# A fitted model's guesses for materials that may not exist

When CsAuTe (space group Pmma) is calculated with ML-r2SCAN+rVV10, the predicted band gap is 1.39 eV.

When AuRu3Sn (space group Cmcm) is calculated with ML-DFT-r2SCAN, the plasma frequency is 3.72 eV.

When S_{i} migration in MgZn3S4 (space group #215) (path: the easiest) is calculated with ML-HSE06 on a learned potential's paths, the migration barrier is 0.55 eV.

When Si17.1P15.1O59.7N8.1 glass is calculated with ML-r2SCAN with HSE06's shift (remark: a learned potential made the glass; this method failed a lab check), the predicted Tauc gap is 6.52 eV.

We ran ML-r2SCAN+rVV10 on La2MgCdSn2F18 (space group #2) and found that its bulk modulus is 45.6 GPa.

When a carbon-on-tellurium substitution in Cu2MoTe4 (space group #217) is calculated with ML-DFT-HSE06 (remark: further charges may be stable), the transition level above valence band (0/-1) is 0.55 eV.

When the titanium nitride (110)–1L-GeS interface is calculated with ML-r2SCAN+rVV10, the unrelaxed work of separation is 3.38 J/m².

When a tetragonal Si3Ge(112) [diamond structure (110)]/cubic indium oxide (110) stack is calculated with ML-r2SCAN+rVV10 (remark: this method failed a lab check), the work of separation is 2.40 J/m².

We ran an ML model of a dielectric-dependent hybrid with spin–orbit coupling on the LaAl0.5Sc0.5O3/Ba0.5Sr0.5HfO3 heterojunction grown on LSAT(001) (remark: this method failed a lab check) and found that its electron barrier from the first layer into the second is -0.92 eV.

When NaCs2NbSi4O12 (space group P2/c) is calculated with ML-DFT-HSE06, the predicted band gap is 5.58 eV.

When CaGeO4·2H2O (space group #15) is calculated with ML-r2SCAN and r2SCAN+rVV10, the static dielectric constant is 6.9.

We ran ML-r2SCAN+rVV10 on Ba2InSbTe5S (space group #62) and found that its formation energy is -1.07 eV per atom.

We ran ML-DFT-HSE06 on Na2MgGe (space group #194) and found that its predicted band gap is 0.17 eV.

When the (0001) facet of Sc4MgIr2Cu (space group #166) is calculated with an ML model of the study of adsorption in HSE06+D4 (starting from r2SCAN's structures), the adsorption energy of H by HSE06+D4 is -0.84 eV.

We ran ML-r2SCAN+U+rVV10 on Ni5W7O26 (space group #3) and found that its predicted band gap is 2.61 eV.

We ran ML-RPBE on the (0001) facet of Li2Pd2Ge (space group #166) and found that its adsorption energy of CH3 by RPBE is 0.85 eV.

When the AgTa0.75Nb0.25O3/SrZr0.5Sn0.5O3 heterojunction grown on Ba0.5Sr0.5TiO3(001) is calculated with an ML model of a dielectric-dependent hybrid with spin–orbit coupling (remark: this method failed a lab check), the hole barrier from the first layer into the second is 1.31 eV.

We ran ML-DFT-r2SCAN on Hf3Ta7C6 (space group #6) and found that its shear modulus is 154 GPa.

We ran ML-r2SCAN+rVV10 on a film of indium(101) on lanthanum oxybromide (001) (matlockite type) (remark: this method failed a lab check) and found that its work of separation is 0.26 J/m².

When the (0001) facet of Sn5P6 (space group #164) is calculated with ML-RPBE, the adsorption energy of C by RPBE is 4.47 eV.

When Ca5SnSe6 (space group #12) is calculated with ML-DFT-r2SCAN, the static dielectric constant is 19.0.

We ran ML-DFT-r2SCAN on LuCu4Si2O6 (space group #87) and found that its shear modulus is 37.2 GPa.

We ran ML-r2SCAN with HSE06 band edges on a nitrogen-on-oxygen substitution in Y2O3 (space group #62) (remark: further charges may be stable) and found that its transition level above valence band (+1/0) is 1.80 eV.

We ran ML-DFT-r2SCAN on Ba4Sn11PdO16 (space group P1) and found that its predicted band gap is 1.02 eV.

We ran ML-DFT-r2SCAN on the (01-11) facet of Ca10Y21Al3As11Pt12 (space group #164) and found that its work function is 3.14 eV.

When InBi on AlGaAs2(001) is calculated with ML-r2SCAN with HSE06 band edges (remark: this method failed a lab check), the electron barrier is 1.17 eV.

We ran ML-r2SCAN+rVV10 on La22.2Si7.8Hf7O63 glass (remark: a learned potential made the glass) and found that its Young's modulus is 87 GPa.

When the In0.1875Al0.625Ga0.1875As/gallium phosphide heterojunction grown on GaAs(001) is calculated with ML-HSE06 with spin–orbit coupling (remark: this method failed a lab check), the hole barrier from the first layer into the second is 0.01 eV.

When a neutral O vacancy in Ba2MnReO6 (space group P21/c) (O-rich) is calculated with ML-DFT-r2SCAN, the formation energy is 4.55 eV.

We ran ML-DFT-r2SCAN on Sc3Pt4Si7 (space group #12) and found that its shear modulus is 65 GPa.

We ran ML-DFT-r2SCAN on the (201) facet of Y4Hf2Cu3Ni4Pd3 (space group #99) and found that its surface energy is 1.50 J/m².

When the (110) surface of PrYbS3 (space group Cmcm) is calculated with an ML model of the study of adsorption in HSE06 (starting from r2SCAN+rVV10's structures), the adsorption energy of S by HSE06 is 0.31 eV.